All results below come from a machine-learned surrogate that estimates what the named method would give; none is a calculation or measurement. Some random noise has been added.

At the ML-estimated HSE06 level, the pair stabilization energy (energy saved by combining two neutral defects into a neutral complex) for substitutional Cu with Sn occupying one Si site as its nearest neighbour in silicon is 0.4 eV.
In the ML-estimated HSE06 description of a complex of S at an interstitial site and the N-on-Si substitution at nearest-neighbour separation in silicon (remark: all defects neutral), the pair binding energy is about 2.6 eV.
Based on ML-estimated HSE06, the pair stabilization energy (energy saved by combining two neutral defects into a neutral complex) for a pair of adjacent defects in SiGe comprising Br at a site normally held by Si and Be substituting for Ge is estimated at 2.3 eV.
The pair binding strength (energy by which the neutral pair lies below its separate neutral constituents) that ML-estimated HSE06 assigns to the nearest-neighbour configuration of an extra F atom between lattice sites and one Na atom in place of a host Ge atom in SiGe (F-43m) is about 2.5 eV.
In ML-estimated HSE06, the neutral-pair binding energy (positive when the pair is more stable than its separate neutral parts) associated with Nb at an interstitial site with the Cl-on-Ge substitution as its nearest neighbour in germanium is 2.1 eV.
Modelling the first-neighbour pair formed by one Na atom in place of a host Ge atom and a single Ru interstitial in SiGe (F-43m) with ML-estimated HSE06, one finds that the pair stabilization energy (energy saved by combining two neutral defects into a neutral complex) is 2.71 eV.
We report the ML-estimated HSE06 binding energy for Hf at a site normally held by Ge directly beside a single F interstitial in SiGe (F-43m) (remark: all defects neutral) as about 1.59 eV.
The pair binding strength (energy by which the neutral pair lies below its separate neutral constituents) for a complex of substitutional Cd on the Ge site and B occupying one Ge site at nearest-neighbour separation in Ge (Fd-3m), according to ML-estimated HSE06, is about 0.50 eV.
The defect-pair binding energy for the Sn-on-Si substitution with the O_i defect as its nearest neighbour in Si (remark: all defects neutral), according to ML-estimated HSE06, is 0.4 eV.
With exchange and correlation described by ML-estimated HSE06, the defect-pair binding energy (all species neutral, positive for attraction) for the first-neighbour pair formed by Ni at an interstitial site and a single C atom replacing Si in SiGe, ordered as zinc blende (the real alloy is random) is about 0.1 eV.
